Estimates for ideal, clean interfaces

When the cubic HgF₂(110)/orthorhombic SrZrO₃(010) interface is calculated with surrogate r2SCAN+rVV10, the work of separation is 1.8 J/m².

We ran surrogate r2SCAN+rVV10 on the tetragonal CuAu(110)/orthorhombic Zr₃AlN(021) interface and found that its work of separation is 3.7 J/m².

When Fm-3m Rh(111) on Fm-3m RbBr(100) is calculated with surrogate r2SCAN+rVV10 (remark: this method failed a lab check: work of separation), the work of separation is 0.5 J/m².

When the rhombohedral LaCuO₃(11-20)/hexagonal Ti₃AlC₂(0001) interface is calculated with surrogate r2SCAN+rVV10, the work of separation is 7.4 J/m².

When the CuPd(110)/β-silicon nitride-type Si₃N₄(0001) interface is calculated with surrogate r2SCAN+rVV10 (remark: this method failed its lab check), the work of separation is 1.9 J/m².

We ran surrogate r2SCAN+rVV10 on the cubic Ca(111)/orthorhombic CsS(010) interface (remark: this method failed a lab check: work of separation) and found that its work of separation is 1.2 J/m².

When the monoclinic InTaO₄(010)/tetragonal Ba₂OTe(001) interface is calculated with surrogate r2SCAN+rVV10, the work of separation is 1.2 J/m².

We ran surrogate r2SCAN+rVV10 on the hexagonal Be(0001)/cubic RhSi(111) interface and found that its work of separation is 3.6 J/m².

When P4/mmm TiAl(110) on F-43m AlAs(110) is calculated with surrogate r2SCAN+rVV10 (remark: this method failed a lab check: work of separation), the work of separation is 1.8 J/m².

We ran surrogate r2SCAN+rVV10 on the cubic Na₃OCl(100)/cubic CdTe(110) interface and found that its work of separation is 0.8 J/m².

When the orthorhombic MgSiN₂(010)/tetragonal Ba₂OTe(001) interface is calculated with surrogate r2SCAN+rVV10, the work of separation is 0.8 J/m².

When the tetragonal NbAs(001)/TiSi₂(111) [Fddd] interface is calculated with surrogate r2SCAN+rVV10, the work of separation is 4 J/m².

We ran surrogate r2SCAN+rVV10 on the cubic PtSn₂(111)/hexagonal Ti₂AlN(0001) interface and found that its work of separation is 2.9 J/m².

We ran surrogate r2SCAN+rVV10 on the trigonal Li₂CeP₂(10-11)/cubic MgO(100) interface and found that its work of separation is 0.6 J/m².

When Pnma FeB(001) on Pnma CuSbS2(001) is calculated with surrogate r2SCAN+rVV10 (remark: this method failed a lab check: work of separation), the work of separation is 2 J/m².

When the tetragonal WO₃(001)/orthorhombic BaNb₂O₆(001) interface is calculated with surrogate r2SCAN+rVV10, the work of separation is 0.4 J/m².

When the trigonal ZrTe₂(0001)/monoclinic TaS₃(10-2) interface is calculated with surrogate r2SCAN+rVV10, the work of separation is 0.2 J/m².

When the cubic HfRu(100)/cubic OsSi(100) interface is calculated with surrogate r2SCAN+rVV10 (remark: this method failed a lab check: work of separation), the work of separation is 5.6 J/m².

When P63/m Si3N4(11-20) on P63/mmc Al5C3N(0001) is calculated with surrogate r2SCAN+rVV10, the work of separation is 1.1 J/m².

We ran surrogate r2SCAN+rVV10 on the cubic V₃Si(100)/cubic Cs₂PbCl₆(100) interface (remark: this method failed a lab check: work of separation) and found that its work of separation is 0.8 J/m².

We ran surrogate r2SCAN+rVV10 on the orthorhombic Mo₂C(010)/cubic LiTl(100) interface and found that its work of separation is 2.5 J/m².

We ran surrogate r2SCAN+rVV10 on the orthorhombic MoP₂(010)/orthorhombic BaGeO₃(001) interface (remark: this method failed a lab check: work of separation) and found that its work of separation is 0.3 J/m².

We ran surrogate r2SCAN+rVV10 on the cubic BaMoO₃(100)/cubic CaSe(100) interface (remark: this method failed a lab check: work of separation) and found that its work of separation is 1.7 J/m².

We ran surrogate r2SCAN+rVV10 on the cubic YNi₂(111)/monoclinic CaGa₄O₇(20-1) interface (remark: this method failed a lab check: work of separation) and found that its work of separation is 3.4 J/m².